Approximate values: calculated results with some random noise added.

Applied to the (Si_{In}–S_{P}) defect complex in indium(III) phosphide, approximate HSE06 gives the transition level below conduction band (+2/+1) as 0.05 eV.
The approximate r²SCAN+rVV10 with HSE06 band edges electron barrier from the lower sheet into the upper for a bilayer with LaOBr on top of WS₂ is about 1.72 eV.
For O on P's site next to P on In's site in zinc-blende InP (F-43m), the binding energy (positive if they attract) (between neutral defects) at the approximate HSE06 level of theory is about 1.65 eV.
This section concerns a bilayer with MoₓW₁₋ₓTe₂ (x = 0.5) on top of WSSe (remark: this method failed a lab check: barrier for holes), whose hole barrier from the lower sheet into the upper in approximate r²SCAN+rVV10 with HSE06 band edges is about -0.47 eV.
For the (Ti_{Si}–Sc_{Si}) defect complex in 4H-silicon carbide (P6₃mc, #186) (remark: at or just beyond a band edge in HSE06), the approximate HSE06 transition level below conduction band (+1/0) is about 2.9 eV.
Using approximate r²SCAN+rVV10 with HSE06 band edges, we find that the conduction offset (film less substrate) for the tetragonal HgCdTe₂(100) [zincblende (110)]/orthorhombic Mg₂SiO₄(010) interface is about -3.55 eV.
